Please note that all values here are machine-learned estimates of the indicated method's results, not actual calculations or measurements. Some random noise has been added.

When Zn at a site normally held by Ge at an interface site in the W/Ge(110) stack (remark: an idealized interface) is treated with surrogate r2SCAN, the minimum segregation energy (interface minus semiconductor interior, at the most favourable site) is -0.8 eV.
The work of adhesion (energy per area to part the interface into relaxed surfaces, leaving the impurity where the energy is lower) that surrogate r2SCAN assigns to a layer of Ag(111) on a substrate of Ta3N5(011) (pseudobrookite structure) with 6.2e14 B atoms per square centimetre sandwiched between them (remark: not checked against measurements) is 0.8 J/m2.
We consider a pair of adjacent defects in SiGe (F-43m) comprising one Na atom in place of a host Ge atom and Mg at a site normally held by Si, for which the surrogate HSE06 association energy (energy released on pairing, with all species neutral) is 2.17 eV.
Density functional theory with surrogate HSE06 puts the pair dissociation energy (energy needed to split the neutral pair into isolated neutral defects) for a defect pair in BN (F-43m) with one vanadium atom in an interstitial position next to Cu at an interstitial site at about 2.8 eV.
The short answer is that the surrogate HSE06 pair binding strength (energy by which the neutral pair lies below its separate neutral constituents) for an extra Mn atom between lattice sites as a nearest neighbour of a single P atom replacing Si in SiGe, ordered as zinc blende (the real alloy is random) is about 0.6 eV.
With the surrogate r2SCAN functional, the segregation energy (dopant energy at the best interface site minus that inside the semiconductor) for the Mo3Ge (A15)/Si(110) interface with substitutional Sn on the Si site (remark: an idealized interface) works out to about -0.5 eV.
If you need the segregation energy (negative when the best interface site is more stable than a site inside the semiconductor) for WGe2 on Ge(111) with substitutional P at the interface (remark: an idealized interface), surrogate r2SCAN gives about -1.5 eV.
Applied to an interstitial H atom held at the vacancy-centred Se2V cluster in silicon, surrogate HSE06 gives the trap binding energy (last interstitial only, all species neutral, positive if trapped) as 2.8 eV.
